Estimated by a model fitted to DFT

compound, theory, remark, result
body-centered tetragonal In(101)/tetragonal GeO₂(110) interface, surrogate r2SCAN+rVV10, this method failed a lab check: work of separation, work per unit area to separate the interface into two free surfaces 0.84 J m⁻²
tetragonal Nb₄O₅(101)/tetragonal FePt(001) interface, surrogate r2SCAN+rVV10, -, work per unit area to separate the interface into two free surfaces 2.68 J m⁻²
L21 Co₂FeAl(100)/orthorhombic Ru₅Si₃(100) interface, surrogate r2SCAN+rVV10, -, work per unit area to separate the interface into two free surfaces 4.31 J m⁻²
hexagonal Mg(10-11)/monoclinic Co₂Al₉(011) interface, surrogate r2SCAN+rVV10, -, work per unit area to separate the interface into two free surfaces 1.89 J m⁻²
tetragonal Mo₅Ge₃(110)/tetragonal Nb₃Si(110) interface, surrogate r2SCAN+rVV10, -, work per unit area to separate the interface into two free surfaces 4.85 J m⁻²
cubic HfB₁₂(111)/γ′-Cu₃Al(100) interface, surrogate r2SCAN+rVV10, -, work per unit area to separate the interface into two free surfaces 4.11 J m⁻²
hexagonal Ta₂GaC(0001)/rhombohedral In₆WO₁₂(11-20) interface, surrogate r2SCAN+rVV10, this method failed a lab check: work of separation, work per unit area to separate the interface into two free surfaces 3.21 J m⁻²
I41/amd Sn(100) on Pm-3m Ti3AlN(110), surrogate r2SCAN+rVV10, -, work per unit area to separate the interface into two free surfaces 3.15 J m⁻²
MoN(10−11) with an Ag(001) overlayer, surrogate r2SCAN+rVV10, "this method has passed no lab check, and failed one on pairs that react", reversible work per unit area to separate the interface into two free surfaces 2.08 J m⁻²
trigonal MgCl₂(0001)/cubic CdSe(100) interface, surrogate r2SCAN+rVV10, -, work per unit area to separate the interface into two free surfaces 0.19 J m⁻²
MgTiO₃(10−14) with a Zn(0001) overlayer, surrogate r2SCAN+rVV10, this method failed a lab check: a work of adhesion's change between two substrates, reversible work per unit area to separate the interface into two free surfaces 0.56 J m⁻²
monoclinic TaTe₂(20-1)/hexagonal Ta₃AlC₂(0001) interface, surrogate r2SCAN+rVV10, -, work per unit area to separate the interface into two free surfaces 1.74 J m⁻²
hexagonal Zr₅Si₃(10-10)/cubic LaPt₂(100) interface, surrogate r2SCAN+rVV10, -, work per unit area to separate the interface into two free surfaces 3.23 J m⁻²
cubic BaNbO₃(100)/marcasite-type OsSb₂(010) interface, surrogate r2SCAN+rVV10, this method failed a lab check: work of separation, work per unit area to separate the interface into two free surfaces 1.21 J m⁻²
body-centered tetragonal In(110)/fcc Ni(111) interface, surrogate r2SCAN+rVV10, -, work per unit area to separate the interface into two free surfaces 2.57 J m⁻²
cubic K₂SnCl₆(110)/cubic TiCoSb(110) interface, surrogate r2SCAN+rVV10, -, work per unit area to separate the interface into two free surfaces 1.5 J m⁻²
C2/m NbAs2(001) on Immm LiC(101), surrogate r2SCAN+rVV10, this method failed a lab check: work of separation, work per unit area to separate the interface into two free surfaces 1.34 J m⁻²
tetragonal Nb₄N₅(100)/hexagonal SrAgP(10-10) interface, surrogate r2SCAN+rVV10, this method failed a lab check: work of separation, work per unit area to separate the interface into two free surfaces 1.09 J m⁻²
CaTiO₃(100) with a Pd(111) overlayer, surrogate r2SCAN+rVV10, this method failed a lab check: a work of adhesion's change between two substrates, reversible work per unit area to separate the interface into two free surfaces 1.08 J m⁻²
P63/mmc Ho(0001) on Pm-3m MgAg(110), surrogate r2SCAN+rVV10, -, work per unit area to separate the interface into two free surfaces 2.19 J m⁻²
Pm-3m ScPd3(100) on P63/mmc PtSb(10-10), surrogate r2SCAN+rVV10, -, work per unit area to separate the interface into two free surfaces 2.4 J m⁻²
tetragonal Ti₅Si₄(101)/tetragonal Sr₄As₂O(001) interface, surrogate r2SCAN+rVV10, this method failed a lab check: work of separation, work per unit area to separate the interface into two free surfaces 1.24 J m⁻²
monoclinic Ni₃Sn₄(001)/hexagonal Ru(10-11) interface, surrogate r2SCAN+rVV10, -, work per unit area to separate the interface into two free surfaces 3.51 J m⁻²
hexagonal Ti₂GaC(0001)/1T'-MoTe₂(001) interface, surrogate r2SCAN+rVV10, -, work per unit area to separate the interface into two free surfaces 2.35 J m⁻²
orthorhombic RuB₂(110)/cubic SrPd₂(100) interface, surrogate r2SCAN+rVV10, -, work per unit area to separate the interface into two free surfaces 2.94 J m⁻²
tetragonal Ta₂Ni(110)/tetragonal TlInTe₂(100) interface, surrogate r2SCAN+rVV10, this method failed a lab check: work of separation, work per unit area to separate the interface into two free surfaces 2.14 J m⁻²
hexagonal Nb₄AlC₃(0001)/cubic MgSe(100) interface, surrogate r2SCAN+rVV10, this method failed a lab check: work of separation, work per unit area to separate the interface into two free surfaces 1.76 J m⁻²
hexagonal Nd(0001)/cubic SrPd₂(111) interface, surrogate r2SCAN+rVV10, -, work per unit area to separate the interface into two free surfaces 1.92 J m⁻²
Fm-3m AcH2(111) on Fm-3m PbSe(111), surrogate r2SCAN+rVV10, this method failed a lab check: work of separation, work per unit area to separate the interface into two free surfaces 0.8 J m⁻²
AlB2-type YSi₂(11-20)/cubic Ir(111) interface, surrogate r2SCAN+rVV10, -, work per unit area to separate the interface into two free surfaces 3.89 J m⁻²
bcc V(100)/cubic Ir(110) interface, surrogate r2SCAN+rVV10, -, work per unit area to separate the interface into two free surfaces 6.12 J m⁻²
cubic GaN(111)A/rhombohedral AgScO₂(0001) interface, surrogate r2SCAN+rVV10, -, work per unit area to separate the interface into two free surfaces 1.84 J m⁻²